Approximate values from a learned model for possibly hypothetical materials (not calculations):

When a silicon interstitial in tetragonal NaBaAgSiO$_{4}$ (space group P$\bar{4}$2$_{1}$m, no. 113) is calculated with ML-DD-RSH-CAM (remark: further charges may be stable), the (+1/0) donor level above the valence band is 3.54 eV.

We ran ML-HSE06 hybrid DFT on the hydrogen interstitial in tetragonal Cd$_{5}$TeS$_{4}$ (space group I$\bar{4}$m2, no. 119) (remark: further charges may be stable) and found that its (+1/0) donor level above the valence band is 1.33 eV.

We ran ML-r²SCAN with HSE06 band edges on the lithium vacancy in rhombohedral Li$_{12}$Ge$_{2}$S$_{5}$ (space group R$\bar{3}$m, no. 166) (remark: further charges may be stable) and found that its (+1/0) donor level above the valence band is 0.09 eV.

We ran ML-r²SCAN with HSE06 band edges on a fluorine-for-oxygen substitution in monoclinic NaPbB$_{5}$O$_{9}$ (space group P2$_{1}$/c, no. 14) (remark: further charges may be stable) and found that its (+1/0) donor level above the valence band is 4.39 eV.